non-crystalline As48Sb5Se47 by ML-HSE06 hybrid DFT (remark: a learned potential made the glass) → predicted band gap E_g excluding band-tail states 2.00 eV